Machine-learning estimates, not calculations

With ML-r2SCAN, we obtain for Sb migration by the interstitial mechanism in Ge [Fd-3m] (diamond-cubic, charge +3) a migration barrier of 1.42 eV. Calculations on vacancy-mediated Ge diffusion on the Ni sublattice in orthorhombic NiSi [Pnma] with surrogate r2SCAN yield a migration barrier of 2.38 eV. With ML-estimated r2SCAN, we obtain for Na migration by the interstitial mechanism in ZrO2 [P42/nmc] (tetragonal, charge +1) a migration barrier of 2.11 eV. Calculations on vacancy-mediated Sb diffusion on the Ga sublattice in β-Ga2O3 [C2/m] (triply negative) with ML-predicted r2SCAN yield a migration barrier of 2.41 eV. With ML-estimated r2SCAN, we obtain for vacancy-mediated Au diffusion on the C sublattice in 4H-SiC [P6_3mc] (singly positive) a migration barrier of 4.07 eV. Calculations on interstitial He (He_i) diffusion in zincblende ZnTe [F-43m] (net charge 0) with ML-r2SCAN yield a migration barrier of 0.67 eV. Calculations on interstitial Co (Co_i) diffusion in wurtzite AlN [P6_3mc] (doubly positive) with ML-predicted r2SCAN yield a migration barrier of 1.58 eV. With ML-estimated r2SCAN, we obtain for vacancy-mediated Sn diffusion on the Ni sublattice in fluorite-type NiSi2 [Fm-3m] a migration barrier of 3.59 eV. With surrogate r2SCAN, we obtain for interstitial P (P_i) diffusion in rocksalt MgO [Fm-3m] (net charge +5) a migration barrier of 3.38 eV. With estimated HSE06, we obtain for P migration by the vacancy mechanism in Al2O3 [R-3c] (corundum, on O's site, paired with a vacancy of O, charge +1) a migration barrier of 2.73 eV. With ML-predicted HSE06, we obtain for interstitial Cr (Cr_i) diffusion in hexagonal BN [P6_3/mmc] (doubly positive) a migration barrier of 0.47 eV. With surrogate HSE06, we obtain for vacancy-mediated Mn diffusion on the In sublattice in bixbyite In2O3 [Ia-3] (singly positive) a migration barrier of 2.82 eV. With ML-r2SCAN, we obtain for interstitial F (F_i) diffusion in bcc Ta [Im-3m] a migration barrier of 0.81 eV. Calculations on interstitial N (N_i) diffusion in zincblende ZnS [F-43m] (net charge 0) with ML-r2SCAN yield a migration barrier of 1.51 eV. With ML-predicted r2SCAN, we obtain for He migration by the interstitial mechanism in Au [Fm-3m] (fcc) a migration barrier of 0.2 eV. With surrogate r2SCAN, we obtain for interstitial Fe (Fe_i) diffusion in rutile TiO2 [P4_2/mnm] (doubly positive) a migration barrier of 0.95 eV. Calculations on vacancy-mediated Si diffusion on the Ga sublattice in zincblende GaSb [F-43m] (net charge 0) with ML-predicted r2SCAN yield a migration barrier of 1.66 eV. Calculations on interstitial N (N_i) diffusion in rhombohedral LaAlO3 [R-3c] (singly positive) with ML-predicted r2SCAN yield a migration barrier of 1.79 eV. Calculations on interstitial Be (Be_i) diffusion in fluorite-type CaF2 [Fm-3m] (doubly positive) with surrogate r2SCAN yield a migration barrier of 0.97 eV. With ML-predicted r2SCAN, we obtain for Ru migration by the interstitial mechanism in GaN [P63mc] (wurtzite, charge +4) a migration barrier of 2.12 eV. With ML-predicted r2SCAN, we obtain for Se migration by the interstitial mechanism in C [Fd-3m] (diamond-cubic, charge -2) a migration barrier of 4.84 eV. Calculations on interstitial Sn (Sn_i) diffusion in rhombohedral YOF [R-3m] (net charge +4) with ML-HSE06 yield a migration barrier of 2.64 eV. With ML-estimated r2SCAN, we obtain for vacancy-mediated Sr diffusion on the Ga sublattice in zincblende GaAs [F-43m] (net charge -4) a migration barrier of 2.38 eV. With ML-r2SCAN, we obtain for S migration by the interstitial mechanism in HfZrO4 [Pc] (ordered ferroelectric, charge 0) a migration barrier of 0.9 eV.